Estimates for ideal, clean interfaces

bcc W(100) on top of fluorite-type NiSi<sub>2</sub>(110)
functional: ML-r2SCAN+rVV10
work of separation: 4.44 J/m²

marcasite-type NiSb<sub>2</sub>(010) on top of cubic TiC(100)
functional: ML-r2SCAN+rVV10
work of separation: 1.18 J/m²

tetragonal Ba<sub>3</sub>SiO<sub>5</sub>(001) on top of hexagonal CdSe(11-20)
functional: ML-r2SCAN+rVV10
work of separation: 0.89 J/m²

orthorhombic RbO(011) on top of hexagonal SrAgP(10-10)
functional: ML-r2SCAN+rVV10
work of separation: 0.44 J/m²

cubic LaSe(100) on top of chalcopyrite-type CuPN<sub>2</sub>(101)
functional: ML-r2SCAN+rVV10
remark: this method failed a lab check: work of separation
work of separation: 2.93 J/m²

Cmcm Pd3S(001) on Pnma Cr3C(010)
functional: ML-r2SCAN+rVV10
work of separation: 4.3 J/m²

orthorhombic CoB(110) on top of hexagonal Ru(0001)
functional: ML-r2SCAN+rVV10
work of separation: 4.7 J/m²

rock-salt InTe(100) on top of orthorhombic ZrSi(111)
functional: ML-r2SCAN+rVV10
work of separation: 1.11 J/m²

Fm-3m ThGe(100) on Pm-3n Mo3Si(100)
functional: ML-r2SCAN+rVV10
work of separation: 2.82 J/m²

hexagonal Sr(0001) on top of hexagonal La(0001)
functional: ML-r2SCAN+rVV10
work of separation: 1.18 J/m²

I41md NbP(103) on I4/mmm VNi3(112)
functional: ML-r2SCAN+rVV10
work of separation: 3.94 J/m²

Fd-3m MgCu2(111) on Fm-3m TiN(100)
functional: ML-r2SCAN+rVV10
work of separation: 1.81 J/m²

Ce(111) on MoB2(10−14) (rhombohedral MoB2 structure)
functional: ML-r2SCAN+rVV10
remark: this method has passed no lab check, and failed one on pairs that react
work of separation: 3.51 J/m²

δ-NbN(100) on top of hexagonal BaAgP(10-10)
functional: ML-r2SCAN+rVV10
remark: this method failed a lab check: work of separation
work of separation: 0.85 J/m²

Fe(110)–CrB-structured YSi(010) interface
functional: ML-r2SCAN+rVV10
remark: this method has passed no lab check, and failed one on pairs that react
work of separation: 2.67 J/m²

cubic V<sub>3</sub>Ge(111) on top of orthorhombic CsCuO(110)
functional: ML-r2SCAN+rVV10
remark: this method failed a lab check: work of separation
work of separation: 0.62 J/m²

InSe(0001) (P6<sub>3</sub>/mmc) on top of tetragonal Ag<sub>2</sub>BaGeS<sub>4</sub>(100)
functional: ML-r2SCAN+rVV10
work of separation: 0.24 J/m²

columbite MgNb<sub>2</sub>O<sub>6</sub>(100) on top of rhombohedral RbTmO<sub>2</sub>(0001)
functional: ML-r2SCAN+rVV10
work of separation: 0.83 J/m²

cubic LuS(100) on top of fcc Pb(100)
functional: ML-r2SCAN+rVV10
work of separation: 0.94 J/m²

Pm-3m HoTl(111) on Cmcm ZrSi(010)
functional: ML-r2SCAN+rVV10
work of separation: 2.14 J/m²

cubic ZrMo<sub>2</sub>(100) on top of orthorhombic PtSi(100)
functional: ML-r2SCAN+rVV10
work of separation: 4.3 J/m²

orthorhombic BaZnOS(001) on top of rhombohedral Bi<sub>2</sub>Te<sub>3</sub>(0001)
functional: ML-r2SCAN+rVV10
work of separation: 0.29 J/m²

cubic Nb<sub>3</sub>Pt(110) on top of B2 YAg(100)
functional: ML-r2SCAN+rVV10
work of separation: 3.98 J/m²

cubic YP(100) on top of rhombohedral LaCuO<sub>2</sub>(01-12)
functional: ML-r2SCAN+rVV10
remark: this method failed a lab check: work of separation
work of separation: 1.15 J/m²